Calculated results with some random noise added

Compound, Case, Method, Binding energy (positive if they attract) (Mg_Al(0) + Zn_Al(0) → Mg_Al–Zn_Al(0)) [eV]
α-aluminum(III) oxide, complex of substitutional Zn on the Al site and substitutional Mg on the Al site (Zn_Al–Mg_Al), approximate HSE06 hybrid DFT, 0.25